Calculated results with some random noise added

Task: estimate the approximate HSE06 result for the complex formed by a N substitutional and an O substitutional (N_{C}–O_{C}) in cubic diamond (C).
Answer: donor ionization energy (+/0) 2.69 eV

Q: What does approximate HSE06 give for C on Si's site next to Ge on Si's site in β-Si3N4 [P63/m] (remark: the host may rearrange around C_Si–Ge_Si(-4); some electrons of C_Si–Ge_Si(-4) may be the host's own; C_Si–Ge_Si(-4) may not be converged)?
A: The (2-/4-) CTL above the VBM is 5.16 eV.

Q: What does approximate HSE06 give for the complex formed by a substitutional C impurity at the O site and a substitutional Si impurity at the Hf site (C_{O}–Si_{Hf}) in polar orthorhombic HfO2 [Pca2_1, no. 29] (remark: some electrons of C_O–Si_Hf(-4) may be the host's own)?
A: The complex binding energy for (C_{O}–Si_{Hf})′′′′ formed from C_{O}′′ + Si_{Hf}′′ (positive means attraction) is -0.03 eV.

Q: What does approximate HSE06 give for the complex formed by a substitutional S impurity at the O site and a substitutional Si impurity at the Ga site (S_{O}–Si_{Ga}) in monoclinic Ga2O3?
A: The complex binding energy for neutral pair from neutral constituents (positive means attraction) is -0.22 eV.

Task: estimate the approximate HSE06 result for the complex formed by a substitutional Ge impurity at the Al site and the N self-interstitial (Ge_{Al}–N_{i}) in wurtzite AlN.
Answer: complex binding energy for (Ge_{Al}–N_{i})^• formed from Ge_{Al}^• + N_{i}^× (positive means attraction) 0.02 eV

Q: What does approximate HSE06 give for the complex formed by a substitutional F impurity at the O site and a substitutional N impurity at the O site (F_{O}–N_{O}) in rutile SnO2 [P4_2/mnm, no. 136] (remark: F_O–N_O(+6) can rearrange into a lower defect; F_O–N_O(+6) may not be converged; F_O–N_O(+5) may not be converged; the host may rearrange around F_O–N_O(+5); the host may rearrange around F_O–N_O(+6))?
A: The (6+/5+) CTL below the CBM is 2.16 eV.

Q: What does approximate HSE06 give for the complex formed by a substitutional Te impurity at the Sb site and a substitutional Zn impurity at the Ga site (Te_{Sb}–Zn_{Ga}) in zinc-blende GaSb?
A: The complex binding energy for neutral pair from neutral constituents (positive means attraction) is 1.35 eV.

Q: What does approximate HSE06 give for the complex formed by a substitutional W impurity at the In site and a vacant In site (W_{In}–Va_{In}) in indium gallium zinc oxide InGaZnO4 [P2/m, no. 10] (ordered alloy phase)?
A: The (2+/+) CTL above the VBM is 0.36 eV.

Q: What does approximate HSE06 give for C on O's site next to F on O's site in alpha-Al2O3 [R-3c]?
A: The (3+/2+) CTL below the CBM is 5.81 eV.

Task: estimate the approximate HSE06 result for Bi on Ge's site next to a vacancy of Ge in diamond-cubic Ge [Fd-3m].
Answer: acceptor ionization energy (0/-) 0.66 eV

Q: What does approximate HSE06 give for the complex formed by a substitutional Be impurity at the Ga site and a substitutional Zn impurity at the Ga site (Be_{Ga}–Zn_{Ga}) in wurtzite GaN [P6_3mc, no. 186]?
A: The complex binding energy for neutral pair from neutral constituents (positive means attraction) is 0.55 eV.

Task: estimate the approximate r2SCAN result for Ni_{i} diffusion in rutile TiO2 (q = +2, unpaired electrons: 2) (remark: By the program's test, r2SCAN's top is a crossing of two electronic states, and not a smooth saddle).
Answer: migration barrier height along [0 0 1] 0.99 eV